Estimates for ideal, clean interfaces

[ML-estimated r²SCAN+rVV10] tantalum nitride (11-20) (P-62m)/cubic scandium antimonide (100): work of interfacial separation = 1.26 J m⁻²